Task: estimate the ML-r2SCAN+U shifted to the HSE06 gap result for monoclinic SrB3O8 in C2/m.
Answer: optical birefringence (λ → ∞) 0.29

Task: estimate the ML-r2SCAN shifted to the HSE06 gap result for triclinic P2SeO7 in P-1.
Answer: optical birefringence (λ → ∞) 0.118

Q: What does ML-r2SCAN+U shifted to the HSE06 gap give for monoclinic NaAlP2O6F2 in P21/c?
A: The optical birefringence (λ → ∞) is 0.0272.

Q: What does ML-r2SCAN+rVV10 shifted to the HSE06 gap give for orthorhombic Ca3NAs in Pmmn?
A: The optical birefringence (λ → ∞) is 0.053.

Task: estimate the ML-r2SCAN+rVV10 shifted to the HSE06 gap result for AgPbBr3 in Immm.
Answer: optical birefringence (λ → ∞) 0.085

Q: What does ML-r2SCAN shifted to the HSE06 gap give for FrSb(CrO4)2 in P-3?
A: The optical birefringence (λ → ∞) is 0.047.

Q: What does ML-r2SCAN shifted to the HSE06 gap give for orthorhombic ThCu2Se2 in Pnma?
A: The optical birefringence (λ → ∞) is 0.230.

Task: estimate the ML-r2SCAN+rVV10 shifted to the HSE06 gap result for triclinic TlRe3Te4Cl2 in P-1.
Answer: optical birefringence (λ → ∞) 0.226